Properties predicted by machine learning for materials that may not exist.

With ML-r2SCAN+rVV10, we obtain for Cu7Pd2Te12 (0001) (P-31m, trigonal) a surface energy of 0.37 J/m2.